Estimated by a model fitted to DFT

In2O3, Sb_In with a neighbouring V_In in charge state -1, bixbyite
functional: surrogate r2SCAN
energy barrier for diffusion (excluding formation): 2.85 eV

YOF, As interstitial in charge state +5, rhombohedral
functional: ML-predicted r2SCAN
migration barrier: 2.6 eV

LiTaO3, Co_int, q = +2, rhombohedral
functional: surrogate r2SCAN
hopping barrier for long-range diffusion: 1.43 eV

litharge-type SnO, +2 state of mobile interstitial Fe
functional: estimated HSE06
energy barrier for diffusion (excluding formation): 0.64 eV

InGaZnO4 (space group P2/m), Si interstitial with charge +2, ordered crystalline
functional: ML-predicted HSE06
hopping barrier for long-range diffusion: 1.38 eV

AlAs (space group F-43m), C_As–V_As complex carrying total charge -2, zinc-blende
functional: ML-estimated r2SCAN
energy barrier for diffusion (excluding formation): 2.56 eV

Y2O3 (space group Ia-3), I migration by the vacancy mechanism, bixbyite, on O's site, paired with a vacancy of O, charge +3
functional: ML-HSE06
activation energy for migration: 2.29 eV

ZrO2 (space group P21/c), Se on interstitial sites, q = +2, monoclinic
functional: ML-estimated r2SCAN
diffusion barrier: 2.62 eV

WS2, Pd atom at an interstitial site in the +2 charge state, bulk 2H
functional: ML-estimated HSE06
rate-limiting migration barrier: 1 eV

C54 TiSi2, Au substituting Si and migrating via a Si vacancy
functional: ML-r2SCAN
kinetic barrier to long-range diffusion: 1.35 eV

Sc2O3 (space group Ia-3), interstitially diffusing Fe carrying total charge 0, bixbyite
functional: surrogate HSE06
migration enthalpy: 0.94 eV

BeO (space group P63mc), F_O bound to a nearest-neighbour O vacancy [+1], wurtzite
functional: ML-predicted r2SCAN
migration barrier: 4.7 eV

SiC (space group P63mc), iodine migration by the vacancy mechanism, 4H, on C's site, paired with a vacancy of C, charge -2
functional: ML-estimated r2SCAN
kinetic barrier to long-range diffusion: 4.24 eV

HfO2 (space group P21/c), As migration by the vacancy mechanism, monoclinic, on O's site, paired with a vacancy of O, charge +3
functional: ML-estimated r2SCAN
migration barrier: 2.75 eV

anatase TiO2, Mn atom at an interstitial site, q = 0
functional: ML-r2SCAN
hopping barrier for long-range diffusion: 0.87 eV

ZnS (space group F-43m), +3 state of the F_S–V_S complex, zinc-blende
functional: ML-r2SCAN
hopping barrier for long-range diffusion: 1.6 eV

zinc-blende CdTe, W on interstitial sites in charge state +2
functional: surrogate HSE06
energy barrier for diffusion (excluding formation): 0.99 eV

GaP, 0 state of interstitially diffusing Zr, zinc-blende
functional: ML-estimated HSE06
kinetic barrier to long-range diffusion: 1.63 eV

Si3N4 (space group P63/m), P on interstitial sites in charge state 0, β-phase
functional: ML-predicted HSE06
migration energy: 0.63 eV

InP (space group F-43m), iodine hopping via vacancies, zinc-blende, on P's site, paired with a vacancy of P, charge +1
functional: ML-estimated r2SCAN
migration barrier: 2.5 eV

Al2O3 (space group C2/m), interstitial Ba diffusion, θ-phase, charge +2
functional: ML-predicted r2SCAN
migration enthalpy: 1.36 eV

SiGe, ordered as zinc blende (the real alloy is random), Mn on interstitial sites in charge state +2
functional: ML-predicted r2SCAN
migration barrier: 0.74 eV

CoSi2 (space group Fm-3m), bismuth hopping via vacancies, fluorite-type, on Si's site, paired with a vacancy of Si
functional: ML-r2SCAN
long-range migration barrier: 2.23 eV

La2O3, interstitially diffusing Cu in the 0 charge state, hexagonal
functional: surrogate r2SCAN
rate-limiting migration barrier: 0.45 eV